a-SiTiAlOx (Si:Ti:Al = 60:31:9) | ML-r2SCAN+rVV10 (remark: a learned potential made the glass) | formation energy per atom: -3.06 eV/atom
a-Al-Ba-B-O-N (cation ratio Al:Ba:B = 67:27:6, N/(N+O) = 0.47) | ML-r2SCAN+rVV10 (remark: a learned potential made the glass) | formation energy per atom: -2.23 eV/atom
a-TiTaOx (Ti:Ta = 62:38) | ML-r2SCAN+rVV10 (remark: a learned potential made the glass) | formation energy per atom: -3.18 eV/atom
a-Mo–C (26 at.% Mo and 74 at.% C, density 2.897 g/cm³) | ML-r2SCAN+rVV10 (remark: a learned potential made the glass) | formation energy per atom: 0.51 eV/atom
amorphous Pb55Te20Ba14Bi11 oxide | ML-r2SCAN+rVV10 (remark: a learned potential made the glass) | formation energy per atom: -1.46 eV/atom
a-Al–Se (13 at.% Al and 87 at.% Se) | ML-r2SCAN+rVV10 (remark: a learned potential made the glass) | formation energy per atom: -0.16 eV/atom
amorphous Sb36Ge38Se26 | ML-r2SCAN+rVV10 (remark: a learned potential made the glass) | formation energy per atom: 0.02 eV/atom
amorphous Fe67Zn23Nb10 oxide | ML-r2SCAN+rVV10 (remark: a learned potential made the glass) | formation energy per atom: -2.06 eV/atom
amorphous Sc53Ti22Ge17Cu8 oxide | ML-r2SCAN+rVV10 (remark: a learned potential made the glass) | formation energy per atom: -3.17 eV/atom
amorphous tin hafnium oxide (Hf/(Sn+Hf) = 0.35) | ML-r2SCAN+rVV10 (remark: a learned potential made the glass) | formation energy per atom: -2.41 eV/atom
amorphous Si46P31Ti23 oxide | ML-r2SCAN+rVV10 (remark: a learned potential made the glass) | formation energy per atom: -2.82 eV/atom
amorphous Mo66P34 | ML-DFT-r2SCAN (remark: a learned potential made the glass) | formation energy per atom: -0.25 eV/atom
a-As–Te–Se (27 at.% As, 23 at.% Te and 50 at.% Se) | ML-r2SCAN+rVV10 (remark: a learned potential made the glass) | formation energy per atom: 0.03 eV/atom
a-AlSiHfOx (Al:Si:Hf = 50:40:10) | ML-r2SCAN+rVV10 (remark: a learned potential made the glass) | formation energy per atom: -3.14 eV/atom
amorphous Al72Hf11Zr9Ta8 oxide | ML-r2SCAN+rVV10 (remark: a learned potential made the glass) | formation energy per atom: -3.31 eV/atom
amorphous Co81B12Fe7 | ML-DFT-r2SCAN (remark: a learned potential made the glass) | formation energy per atom: 0.06 eV/atom